Estimated by a model fitted to DFT

[ML-r²SCAN+rVV10] P-3m1 PtSe2(0001) on P63/mmc Ti3Al(0001): work of separation = 2 J/m²
[ML-r²SCAN+rVV10] NdCd(100)/nickel(II) sulfide (11-20) stack: work of separation = 3.9 J/m²